Estimated by a model fitted to DFT

A single Pd atom replacing Ge and an interstitial Cl atom side by side in diamond-cubic Ge was studied in estimated HSE06, where its binding energy (positive if they attract) (Pd_Ge(-1) + Cl_i(0) → Pd_Ge–Cl_i(-1)) equals 1.24 eV.
Within estimated HSE06, K at an interstitial site immediately neighbouring C occupying one Ga site in alpha-GaN (remark: shallow levels aren't counted) is found to have a (+2/0) level measured from the valence band maximum of 2.81 eV.
Within ML-HSE06, Mg at a Hf site next to a Mn interstitial in HfZrO4 (space group Pc) (an ordered alloy) is found to have a binding energy (positive if they attract) (Mg_Hf(-2) + Mn_i(-1) → Mg_Hf–Mn_i(-3)) of 0.01 eV.
Within estimated r2SCAN, Te substituting O and migrating via a O vacancy [0] in MgO (rock-salt) is found to have a long-range migration barrier of 4.88 eV.
Within surrogate HSE06, Mn on Hf's site next to Mo on Hf's site in monoclinic HfO2 (remark: shallow levels aren't counted) is found to have a thermodynamic charge transition level (+1/0) from the valence band of 2.35 eV.
Within surrogate HSE06, Zn on Ga's site next to Zn on Ga's site in 3C-GaP is found to have a pair binding energy at total charge 0 of 0.04 eV.
Within ML-HSE06, a complex of substitutional Ge on the B sublattice and Nb in place of one B atom in hexagonal BN is found to have a binding energy of the complex formed via Ge_B(+1) + Nb_B(0) → Ge_B–Nb_B(+1) of 0.73 eV.
Within ML-estimated HSE06, O substituting for Si beside Ag in place of one Si atom in diamond cubic Si (space group Fd-3m) is found to have a binding energy of the neutral pair of 2.5 eV.
Within ML-r2SCAN, the 0 state of interstitially diffusing Te in MoS2 (space group P63/mmc) (bulk 2H) is found to have a migration enthalpy of 0.89 eV.
Within ML-predicted HSE06, Be on La's site next to Sr on Al's site in rhombohedral LaAlO3 (space group R-3c) is found to have a binding energy (positive if they attract) (Be_La(0) + Sr_Al(+1) → Be_La–Sr_Al(+1)) of 1.94 eV.
Within ML-HSE06, a complex of copper substituting for titanium and a V_Sr vacancy in tetragonal SrTiO3 is found to have a Fermi-level-dependent binding energy at the host's own trapped hole's level of 0.72 eV.
Within ML-predicted HSE06, an interstitial Ni atom directly beside Ge on the O sublattice in rutile GeO2 (space group P42/mnm) is found to have a binding energy of the pair in charge state +6 of -1.81 eV.
Within surrogate HSE06, substitutional B on the Al site adjacent to a vacancy left by a missing Al atom in α-Al2O3 is found to have a binding energy of the complex formed via B_Al(0) + v_Al(0) → B_Al–v_Al(0) of 1.02 eV.
Within ML-predicted HSE06, Te on C's site next to interstitial Na in 4H-SiC (space group P63mc) (remark: shallow levels aren't counted) is found to have a CBM-referenced depth of ε(+3/+1) of 1.31 eV.
Within ML-estimated HSE06, the Ca_Si substitutional defect directly beside the Li interstitial in quartz (SiO2) (space group P3221) (remark: shallow levels aren't counted) is found to have a transition level below conduction band (0/-1) of 5.63 eV.
Within ML-HSE06, Br occupying one O site directly beside Ga at an interstitial site in β-Ga2O3 is found to have a neutral complex dissociation energy of -0.32 eV.